These calculated values have been blurred a little, so none is exact

HfO2 (Pca21, #29), defect pair of a La substitutional on Hf and a Ta substitutional on Hf
functional: approximate hybrid DFT (HSE06)
remark: some electrons of La_Hf–Ta_Hf(-4) may be the host's own; La_Hf–Ta_Hf(-4) may not be converged; some electrons of La_Hf–Ta_Hf(-5) may be the host's own; La_Hf–Ta_Hf(-5) may not be converged
ε(5-/4-) − Ev: 5.64 eV

3C-SiC (F-43m, #216), carbon divacancy
functional: approximate hybrid DFT (HSE06)
complex binding energy for (V_C–V_C)^{2+} formed from V_C^{+} + V_C^{+} (> 0 is attractive): 1.14 eV